A fitted model's guesses for known or invented materials (not first-principles results):

Crystal & Space group & Method & Result \\
\hline
BaZrN$_2$ & P4/nmm & ML-DFT (r2SCAN) & hole mass 0.78 m_e \\
Co$_2$Sn$_2$O$_7$ & P1 & ML-r2SCAN+U & hole mass 6.7 m_e \\
Ag$_2$CdGeTe$_2$Se$_2$ & Fmm2 & ML-HSE06 + spin-orbit coupling & hole mass 0.38 m_e \\
FrRa$_2$Co$_2$F$_9$ & R3m & ML-r2SCAN+U & hole mass 39 m_e \\
Cs$_{10}$Zn$_9$Cd$_6$Si$_5$P$_{20}$ & P1 & ML-r2SCAN+rVV10, averaged at 300 K & mean hole mass 1.28 mₑ \\
Sr$_6$Lu$_4$SnSe$_2$S$_{11}$ & P$\bar{1}$ & ML-DFT (r2SCAN) & hole mass 1.55 m_e \\
Zn12Sn5Si7N24 & P1 & ML-r2SCAN+rVV10 & hole mass 1.66 m_e \\
CsTlAg2Te2 & P21/m & ML-r2SCAN+rVV10 & hole mass 0.70 m_e \\
Li3Th2PaTl3Cl18 & P212121 & ML-r2SCAN+rVV10 & hole mass 48 m_e \\
Sr$_2$ScInS$_5$ & Cmc2$_1$ & ML-r2SCAN+rVV10 & hole mass 1.37 m_e \\
YOF & R-3m & ML-DFT (r2SCAN) & hole mass 2.96 m_e \\
K15Bi17O32 & C2 & ML-r2SCAN+rVV10 & hole mass 3.16 m_e \\